Ti2Si4SnAu in Cmm2 was studied in ML-GGA-PBEsol, where its resistivity at 300 K equals 27 μΩ cm.
TiIrZn in P63/mmc was studied in ML-r²SCAN, where its plasma frequency equals 4.4 eV.
CaF₂(110) covered by Cu(001) was studied in ML-r2SCAN+rVV10 with HSE06 band edges, where its electron barrier equals 4.2 eV.
SrO₂(110) with a LaNi₂(110) overlayer was studied in ML-r2SCAN+rVV10 (remark: this method failed a lab check), where its work of separation equals 4.3 J/m².
Within ML-r²SCAN, Ti₃TaVO₁₁ in P2₁/m is found to have a hole mass of 3.2 m_e.
tantalum phosphide in Fm3̄m was studied in ML-PBEsol with spin–orbit coupling, where its resistivity at 300 K equals 19 μΩ cm.
Within ML-r²SCAN, the (111) face of nickel monoaluminide in Pm3̄m is found to have a work function of 4.5 eV.
Within ML-r2SCAN+rVV10, La₃CoSn₇ in Amm2 is found to have a predicted band gap of 0.0 eV.